Machine-learning estimates, not calculations

According to ML-estimated r2SCAN, the 0 state of vacancy-assisted Ta on Si sites (with V_Si) in SiC (space group F-43m) (3C) has a migration barrier of 4.78 eV. According to ML-predicted HSE06, Ta occupying one Al site directly beside a single Zr atom replacing Al in alpha-Al2O3 (space group R-3c) (remark: shallow levels aren't counted) has a depth of the -2/-3 level below the CBM of 0.3 eV.